Learned estimates of DFT results for possibly hypothetical materials (not first-principles results).

According to ML-r2SCAN with hybrid band edges, amorphous Sr0.8In0.2O1.1 on 4H-SiC (remark: a learned potential made the glass; this method failed a lab check) has a band offset CBM(insulator) − CBM(semiconductor) of -1.04 eV.
According to ML-HSE06 + SOC, Hg0.5Mg0.5Te/Hg0.375Cd0.625Te on CdTe(001) (remark: this method failed a lab check) has a band offset CBM(second layer) − CBM(first layer) of -0.31 eV.
At the ML-DFT-r2SCAN level, Ir₃Be/a-ZrO₂ (remark: a learned potential made the glass) shows an unrelaxed work of separation of 2.69 J/m2.
According to ML-DFT-r2SCAN, the (010) surface of Nb4Al2Ir3PdO6 (space group Pmm2) has a surface formation energy of 0.92 J/m2.
According to ML-HSE06 + SOC, the interface of Cd₀.₂₅Mg₀.₇₅Se with In₀.₆₂₅Al₀.₃₇₅As₀.₈₁₂₅Sb₀.₁₈₇₅, strained to Hg₀.₂₅Mg₀.₇₅Se (110) (remark: this method failed a lab check) has a band offset VBM(first layer) − VBM(second layer) of -1.66 eV.
At the ML-r2SCAN+rVV10 with HSE06 band edges level, monolayer phosphorene supported on AuAl₂(111) (remark: this method failed a lab check) shows an electron Schottky barrier of 0.42 eV.
According to ML-r2SCAN, quasi-harmonic to first order, Ta₅Si₃B (space group P6₃/mcm, hexagonal) has an α_V/3 at 300 K (r2SCAN) of 6.3 ppm/°C.
According to ML-r2SCAN+rVV10, monolayer SnS₂ supported on HfN(100) has an unrelaxed work of separation W_sep of 3.77 J/m2.